Calculated results with some random noise added

Formula, Symmetry, System, Method, Remark, Result
BN, -, "O_N + V_N complex, q = +2, zinc-blende", approximate r2SCAN, "The guest and the vacancy have formal charges of one sign, so they may repel, and be kept together only by the definition", migration barrier (in all three dimensions) 7.33 eV
zinc-blende InP, -, Sb in interstitial configuration carrying total charge +1, approximate r2SCAN, -, migration barrier (in all three dimensions) 1.18 eV
bulk 2H-MoS2, -, 0 state of Pt(i), approximate r2SCAN, "r2SCAN's barrier changed by -0.10 eV from the smaller supercell to the larger, so it may not be converged in the cell's size", long-range migration barrier (within the (0 0 1) plane) 0.59 eV
hexagonal La2O3, -, N_int^+3, approximate r2SCAN, -, kinetic barrier to long-range diffusion (within the (0 0 1) plane) 0.34 eV
3C-SiC, -, Ag_i [+1], approximate HSE06, -, rate-limiting migration barrier (in all three dimensions) 1.21 eV
litharge-type SnO, -, interstitial Ge atom in the 0 charge state, approximate HSE06, -, hopping barrier for long-range diffusion (within the (0 0 1) plane) 0.89 eV
In2O3, Ia-3, "C migration by the interstitial mechanism, bixbyite, charge +4", approximate r2SCAN, -, migration energy (in all three dimensions) 1.51 eV
Al2O3, C2/m, "S(O) diffusing via V(O) carrying total charge +2, θ-phase", approximate r2SCAN, -, kinetic barrier to long-range diffusion (along [0 1 0]) 2.57 eV
ZnS, F-43m, "diffusing Sb interstitials carrying total charge +1, zinc-blende", approximate r2SCAN, -, migration barrier (in all three dimensions) 0.7 eV
anatase TiO2, -, Sn on the Ti site paired with a Ti vacancy with charge -4, approximate r2SCAN, The r2SCAN search in 96 sites also met a path whose top is at only about 2.1 eV, migration energy (in all three dimensions) 2.41 eV
BAs, -, "diffusing Si interstitials in the +2 charge state, zinc-blende", approximate HSE06, "In r2SCAN a form with the displaced host atom further from the guest, or the host further rearranged, lies up to 0.8 eV below the lowest compact form", migration barrier (in all three dimensions) 1.44 eV
Si2N2O, Cmc21, "interstitial K carrying total charge +1, orthorhombic", approximate r2SCAN, -, migration enthalpy (along [0 0 1]) 1.18 eV
Ga2O3, C2/m, "Ge on interstitial sites with charge +4, β-phase", approximate r2SCAN, "In r2SCAN a form with the displaced host atom further from the guest, or the host further rearranged, lies up to 0.1 eV below the lowest compact form", kinetic barrier to long-range diffusion (along [0 0 1]) 0.43 eV
ZnSe, -, "Al_i^+3, zinc-blende", approximate r2SCAN, "In r2SCAN a form with the displaced host atom further from the guest, or the host further rearranged, lies up to 0.2 eV below the lowest compact form", migration enthalpy (in all three dimensions) 1.62 eV
AlN, P63mc, "vacancy-mediated oxygen diffusion, wurtzite, on N's site, paired with a vacancy of N, charge +2", approximate r2SCAN, "The guest and the vacancy have formal charges of one sign, so they may repel, and be kept together only by the definition", migration barrier (within the (0 0 1) plane) 5.01 eV
GaAs, F-43m, "migration of interstitial Ar, zinc-blende, charge 0", approximate HSE06, -, kinetic barrier to long-range diffusion (in all three dimensions) 0.86 eV
bulk 2H-WSe2, -, Cl atom at an interstitial site [-1], approximate r2SCAN, "r2SCAN's barrier changed by -0.29 eV from the smaller supercell to the larger, so it may not be converged in the cell's size", diffusion barrier (within the (0 0 1) plane) 1.64 eV
LaAlO3, -, "interstitial C in charge state +4, rhombohedral", approximate r2SCAN, -, migration barrier (within the (0 0 1) plane) 1.87 eV
rhombohedral YOF, -, "interstitial Zr atom in the +2 charge state, unpaired electrons: 2", approximate HSE06, "In r2SCAN the search met a form with two or more host atoms on other elements' sites, 4.4 eV under the path's top; If the spin changes on the way, to 0 unpaired electrons, the barrier in r2SCAN could be as low as 4.44 eV; If the spin changes on the way, to 0 unpaired electrons, the barrier in HSE06 could be as low as 4.43 eV", migration barrier (within the (0 0 1) plane) 4.97 eV
Sc2O3, -, "mobile interstitial Ti [+4], bixbyite", approximate r2SCAN, "r2SCAN's barrier changed by -0.44 eV from the smaller supercell to the larger, so it may not be converged in the cell's size; In r2SCAN a form with the displaced host atom further from the guest, or the host further rearranged, lies up to 0.1 eV below the lowest compact form", hopping barrier for long-range diffusion (in all three dimensions) 1.53 eV
NiSi2, Fm-3m, "N migration by the interstitial mechanism, fluorite-type", approximate r2SCAN, "The final single points moved r2SCAN's barrier by +0.14 eV, so it depends on the k-points, or on which electronic state a run finds", migration barrier (in all three dimensions) 0.91 eV
zinc-blende ZnTe, -, "Se_Te with a neighbouring V_Te, q = 0", approximate HSE06, -, migration barrier (in all three dimensions) 2.39 eV
Al, Fm-3m, "Nb(Al) diffusing via V(Al), fcc", approximate r2SCAN, -, activation energy for migration (in all three dimensions) 2.1 eV
SiGe, F-43m, "diffusing Ga interstitials, q = +1, ordered zinc-blende", approximate r2SCAN, -, migration barrier (in all three dimensions) 1.82 eV